# Values estimated by a neural network for known or invented materials (not simulated directly)

Ti<sub>3</sub>La/a-SiO<sub>2</sub> by ML-DFT-r2SCAN (remark: a learned potential made the glass) -> unrelaxed work of separation 2.50 J/m²
Mg3Ni on amorphous SiO2 by ML-DFT-r2SCAN (remark: a learned potential made the glass) -> unrelaxed work of separation 1.07 J/m²
Co<sub>3</sub>Al/a-SiO<sub>2</sub> by ML-DFT-r2SCAN (remark: a learned potential made the glass) -> unrelaxed work of separation 0.89 J/m²
Mg<sub>3</sub>Ta/a-HfSiO<sub>4</sub> by ML-DFT-r2SCAN (remark: a learned potential made the glass) -> unrelaxed work of separation 1.37 J/m²
crystalline HfAlN<sub>2</sub>/a-ZrO<sub>2</sub>, with 7 interfacial O atoms per nm² by ML-DFT-r2SCAN (remark: a learned potential made the glass) -> unrelaxed work of separation 5.48 J/m²
crystalline Nb3Ca on amorphous Al2O3 by ML-DFT-r2SCAN (remark: a learned potential made the glass) -> unrelaxed work of separation 3.37 J/m²
Tc<sub>3</sub>Sr/a-SiO<sub>2</sub> by ML-DFT-r2SCAN (remark: a learned potential made the glass) -> unrelaxed work of separation 2.08 J/m²
Mo<sub>3</sub>Y/a-Al<sub>2</sub>O<sub>3</sub> by ML-DFT-r2SCAN (remark: a learned potential made the glass) -> unrelaxed work of separation 2.86 J/m²
largely disordered LaRe/a-HfO<sub>2</sub> by ML-DFT-r2SCAN (remark: a learned potential made the glass) -> unrelaxed work of separation 3.54 J/m²
Os3Ta on amorphous ZrO2 with 2 O/nm² between them by ML-DFT-r2SCAN (remark: a learned potential made the glass) -> unrelaxed work of separation 3.21 J/m²
crystalline Fe<sub>3</sub>WC<sub>4</sub>/a-Al<sub>2</sub>O<sub>3</sub> by ML-DFT-r2SCAN (remark: a learned potential made the glass) -> unrelaxed work of separation 1.00 J/m²
HfSc on amorphous SiO2 by ML-DFT-r2SCAN (remark: a learned potential made the glass) -> unrelaxed work of separation 3.64 J/m²
Os<sub>3</sub>Ta/a-SiO<sub>2</sub> by ML-DFT-r2SCAN (remark: a learned potential made the glass) -> unrelaxed work of separation 1.37 J/m²
MoSc/a-Al<sub>2</sub>O<sub>3</sub> by ML-DFT-r2SCAN (remark: a learned potential made the glass) -> unrelaxed work of separation 3.77 J/m²
Co3Pt on amorphous ZrO2 with 7 O/nm² between them by ML-DFT-r2SCAN (remark: a learned potential made the glass) -> unrelaxed work of separation 2.56 J/m²
crystalline Mo3WN4 on amorphous Al2O3 by ML-DFT-r2SCAN (remark: a learned potential made the glass) -> unrelaxed work of separation 1.68 J/m²
crystalline NbRe/a-Al<sub>2</sub>O<sub>3</sub> by ML-DFT-r2SCAN (remark: a learned potential made the glass) -> unrelaxed work of separation 2.92 J/m²
PdOs/a-HfO<sub>2</sub> by ML-DFT-r2SCAN (remark: a learned potential made the glass) -> unrelaxed work of separation 1.31 J/m²
W<sub>3</sub>Ba/a-SiO<sub>2</sub> by ML-DFT-r2SCAN (remark: a learned potential made the glass) -> unrelaxed work of separation 2.03 J/m²
Ta3Lu on amorphous ZrO2 by ML-DFT-r2SCAN (remark: a learned potential made the glass) -> unrelaxed work of separation 4.03 J/m²
Nb3Cu on amorphous Al2O3 with 2 O/nm² between them by ML-DFT-r2SCAN (remark: a learned potential made the glass) -> unrelaxed work of separation 2.45 J/m²
Ca3Ta on amorphous ZrO2 by ML-DFT-r2SCAN (remark: a learned potential made the glass) -> unrelaxed work of separation 3.48 J/m²
W<sub>3</sub>Ir/a-ZrO<sub>2</sub>, with 4.5 interfacial O atoms per nm² by ML-DFT-r2SCAN (remark: a learned potential made the glass) -> unrelaxed work of separation 3.37 J/m²
Ti3W on amorphous HfO2 by ML-DFT-r2SCAN (remark: a learned potential made the glass) -> unrelaxed work of separation 3.85 J/m²